KGeTaO5 (C2/c), (510) surface, from the bulk band edges | ML-HSE06 | ionization energy 8.32 eV
K6Na2In3CuBr12 (P2/m), (113) face, from the bulk band edges | ML-r2SCAN+rVV10 | ionization energy 4.54 eV
La2Zr2Ti2O11 (P21), (001) face, from the bulk band edges | ML-r2SCAN | ionization energy 6.84 eV
CdTeO4 (Cmcm), (010) face, from the bulk band edges | ML-r2SCAN | ionization energy 8.32 eV
SbOF (P4/nmm), (100) face, from the bulk band edges | ML-r2SCAN | ionization energy 5.61 eV
AgCd2AlS4 (I-42m), (001) surface, from the bulk band edges | ML-r2SCAN | ionization energy 5.69 eV
Y3HfO(OH)11 (P1), (011) face, from the bulk band edges | ML-HSE06 | ionization energy 6.76 eV
Ba3BAsS7 (Pnma), (010) face, from the bulk band edges | ML-r2SCAN+rVV10 | ionization energy 5.82 eV
Zn6In3CoO13 (P63/mmc), (11-20) face, from the bulk band edges | ML-r2SCAN | ionization energy 5.73 eV
InPO4·H2O (P-1), (100) face, from the bulk band edges | ML-HSE06 | ionization energy 8.80 eV
Rb3La3US8 (R-3m), (11-20) face, from the bulk band edges | ML-r2SCAN+rVV10 | ionization energy 3.74 eV
ordered SrLi2ZnSiSe2.5S2.5 (P-1), (001) face, from the bulk band edges | ML-r2SCAN | ionization energy 5.51 eV